Please note that all values here are machine-learned estimates of the indicated method's results, not actual calculations or measurements. Some random noise has been added.

We consider the Li$_\text{Si}$-Bi$_\text{Si}$ complex in zinc blende SiGe (an ordered alloy), for which the estimated DFT-HSE06 association energy for neutral pair from neutral constituents (energy cost of separating the pair) is 1.5 eV.
With exchange and correlation described by estimated DFT-HSE06, the vacancy-dopant cluster binding energy (amount by which the neutral cluster lies below all its isolated neutral parts) for the Ga2V cluster in silicon-I is 2.97 eV.
The association energy for neutral pair from neutral constituents (> 0 is attractive) that estimated DFT-HSE06 assigns to the S<sub>Si</sub>–Sb<sub>Si</sub> complex in zinc-blende SiGe (ordered alloy) is about 0.7 eV.
Method: estimated DFT-HSE06; property: interstitial trapping energy; structure: the dopant-decorated vacancy Sb3V in diamond-cubic Ge (Fd-3m, #227) after capturing a single Pd interstitial (remark: all defects neutral); value: 2.0 eV.
Property: binding energy (positive if they attract) (between neutral defects); system: indium at a substitutional site paired with copper in an interstitial position in diamond cubic silicon (Fd-3m); estimated DFT-HSE06 value: about 1.4 eV.
